Surrogate-model predictions

surrogate HSE06 run on zinc-blende InP [F-43m], nearest-neighbour configuration of a single As atom replacing In and a single B atom replacing In finished: E_B (neutral) = 0.13 eV
ML-HSE06 run on 2H-MoS2 [P63/mmc], nearest-neighbour configuration of interstitial F and one Mg atom in place of a host Mo atom finished: binding energy when E_F lies at the valence band's top = 1.04 eV
estimated HSE06 run on 4H-SiC [P63mc], complex of a C atom occupying a Si site and Zn at a C site finished: binding energy for E_F pinned at mid-gap = 1.93 eV
estimated HSE06 run on zinc-blende GaAs [F-43m], Sc at a site normally held by Ga as a nearest neighbour of the O_As substitutional defect finished: binding energy of the +1 complex = 0.75 eV
ML-HSE06 run on cuprite Cu2O, N_O substitutional defect and Mo at a site normally held by Cu side by side finished: binding energy with the Fermi level at the conduction band's bottom = 0.49 eV
ML-predicted HSE06 run on ferroelectric orthorhombic HfO2, Nb on Hf's site next to interstitial Cu finished: binding energy of the +2 complex = 0.19 eV
estimated HSE06 run on monoclinic ZrO2 [P21/c], Na on Zr's site next to interstitial O finished: energy gain upon Na_Zr(-1) + O_i(+1) → Na_Zr–O_i(0) = 1.6 eV
ML-estimated HSE06 run on InGaZnO4 [P2/m], nearest-neighbor pair of a Cr atom at an interstitial site and Se at an O site, an ordered alloy finished: binding energy with pair and constituents neutral = 0.32 eV
ML-predicted HSE06 run on α-Al2O3, Sn_Al-H_i complex finished: fixed-charge binding energy for Sn_Al(0) + H_i(-1) → Sn_Al–H_i(-1) = 1.2 eV
ML-estimated HSE06 run on monoclinic Ga2O3, vacancy of O next to interstitial Li finished: stabilization energy of the pair in v_O(0) + Li_i(+1) → v_O–Li_i(+1) = 0.17 eV
surrogate HSE06 run on wurtzite GaN [P63mc], extra H atom between lattice sites paired with substitutional Y on the Ga site at nearest-neighbour distance finished: stabilization energy of the pair in Y_Ga(0) + H_i(+1) → Y_Ga–H_i(+1) = 0.54 eV
ML-predicted HSE06 run on wurtzite ZnO, single Si atom replacing Zn in the first coordination shell of an extra Li atom between lattice sites finished: binding energy (Fermi level at mid-gap) = -1.03 eV
estimated HSE06 hybrid DFT run on Si, vanadium at an interstitial site adjacent to N on a lattice site finished: complex binding energy (Fermi energy at the valence band edge, > 0 is attractive) = 0.99 eV
ML-HSE06 run on α-quartz SiO2, S substituting for O next to interstitial Fe finished: fixed-charge binding energy for S_O(0) + Fe_i(+1) → S_O–Fe_i(+1) = 0.21 eV
surrogate HSE06 run on rutile TiO2 [P42/mnm], single H interstitial in the first coordination shell of one B atom in place of a host Ti atom finished: energy released by the reaction B_Ti(-1) + H_i(+1) → B_Ti–H_i(0) = 0.55 eV
ML-predicted HSE06 run on HfZrO4 [Pc], nearest-neighbor pair of the oxygen vacancy and sodium replacing a zirconium atom, an ordered alloy finished: binding energy in the neutral charge state = 6.58 eV
ML-predicted HSE06 run on cubic In2O3, first-neighbour pair formed by the Ta-on-In substitution and a single F atom replacing O finished: fixed-charge binding energy for F_O(+1) + Ta_In(+2) → F_O–Ta_In(+3) = -0.84 eV
ML-predicted HSE06 run on zinc-blende ZnS, nitrogen on the sulfur site paired with sodium in place of one zinc atom finished: binding energy evaluated at the valence band's top = 1.26 eV
ML-estimated HSE06 run on cubic Y2O3 [Ia-3], Nb_Y substitutional defect paired with a single H interstitial at nearest-neighbour distance finished: fixed-charge binding energy for Nb_Y(0) + H_i(-1) → Nb_Y–H_i(-1) = 0.13 eV
surrogate HSE06 run on zinc-blende ZnSe, Zn interstitial beside As substituting for Se finished: pair binding energy for a Fermi level at the conduction band's bottom = 0.5 eV
ML-estimated HSE06 run on wurtzite AlN, Fe on Al's site next to Zr on Al's site finished: binding energy, neutral complex from neutral partners = 2.08 eV
ML-estimated HSE06 run on SiGe, ordered as zinc blende (the real alloy is random), Ge_i-Ge_i pair finished: complex binding energy, Ge_i(0) + Ge_i(0) → Ge_i–Ge_i(0) = 1.23 eV
ML-predicted HSE06 run on β-Si3N4, Sn_Si-Fe_i pair finished: energy gain upon Sn_Si(0) + Fe_i(0) → Sn_Si–Fe_i(0) = 0.43 eV
ML-predicted HSE06 run on tetragonal SrTiO3, Cr_i-Cu_i pair finished: E_B (neutral) = 0.26 eV
ML-predicted HSE06 run on wurtzite BeO [P63mc], first-neighbour pair formed by Zn on the Be sublattice and a single Te atom replacing O finished: binding energy (Fermi level at the valence band's top) = 0.08 eV
ML-predicted HSE06 run on zinc-blende GaP, nearest-neighbor pair of a H_i interstitial and a Ge atom occupying a Ga site finished: defect-pair binding energy for Ge_Ga(+1) + H_i(-1) → Ge_Ga–H_i(0) = 0.84 eV
surrogate HSE06 run on quartz-type GeO2, extra Ni atom between lattice sites directly beside a single S atom replacing O finished: energy lowering upon pairing, S_O(0) + Ni_i(+1) → S_O–Ni_i(+1) = 0.37 eV
ML-predicted HSE06 run on diamond-cubic Ge [Fd-3m], single Be interstitial next to a single Cl atom replacing Ge finished: binding energy when E_F lies at mid-gap = 1.73 eV
ML-predicted HSE06 run on ZrSiO4 [I41/amd], N on O's site next to N on O's site finished: pair binding energy (N_O(+1) + N_O(+1) → N_O–N_O(+2)) = 3.18 eV
ML-predicted HSE06 run on CaF2 [Fm-3m], nearest-neighbor pair of an O atom at an interstitial site and W at a Ca site finished: binding energy for W_Ca(+2) + O_i(0) → W_Ca–O_i(+2) = 0.22 eV
ML-predicted HSE06 run on rhombohedral LaAlO3, Hf on Al's site next to Zn on La's site finished: binding energy for Hf_Al(+1) + Zn_La(-1) → Hf_Al–Zn_La(0) = 0.54 eV